crystal & space group & method & result \\
\hline
LiGaRu2O6 & R-3, rhombohedral & ML-r2SCAN+SOC & coefficient α of the SOC-induced valence-band spin splitting 0.000 eV Å \\
MgCo2Se2 (magnesium cobalt selenide) & I4/mmm, tetragonal & ML-r2SCAN meta-GGA & optical absorption per unit volume of a small spherical particle in water between 700 and 1350 nm 6.1 μm²/μm³ \\
TbInCu7Si (terbium indium copper silicide) & R3, rhombohedral & ML-r2SCAN meta-GGA & R at λ = 450 nm 56 % \\
Sr2MgAu4Ge3 (strontium magnesium gold germanide) & P-4m2, tetragonal & ML-r2SCAN meta-GGA & interband part of Im ε(ω) at a photon energy of 0.75 eV 33 \\